Estimated by a model fitted to DFT

I4/mmm TiAl3(112) on P-3m1 La2O3(01-11)
functional: ML-r2SCAN+rVV10
remark: this method failed a lab check: work of separation
work of separation: 1.2 J/m²

rhombohedral Bi(01-12) with a tetragonal TaMoN(001) overlayer
functional: ML-r2SCAN+rVV10
work of separation: 1 J/m²